These calculated values have been blurred a little, so none is exact.

In the case of the cubic AlP (110)/cubic K2PtCl6 (110) interface, the conduction offset (film less substrate) from approximate r2SCAN+rVV10 with HSE06 band edges is about 0.0 eV.
The table lists the approximate HSE06 + SOC hole barrier from the first layer into the second for the junction between MgSe and Zn0.125Mg0.875S0.1875Se0.8125 on InP(001) as about -0.06 eV.
Based on approximate HSE, the migration barrier (in all three dimensions) for boron diffusing interstitially in zinc-blende CdTe (F-43m, q=+3) is estimated at about 1.41 eV.
This section concerns the Zr (10-10)–1L-GaS interface (remark: the sheet didn't stay whole; this method failed a lab check: a barrier's change between two contacts, against spectra), whose hole barrier in approximate r2SCAN+rVV10 with HSE06 band edges is about 2.28 eV.
For a pair made of zinc substituting for indium and interstitial hydrogen in cubic In2O3, the binding energy (positive if they attract) (Fermi level at mid-gap) expected from approximate HSE is about 0.95 eV.
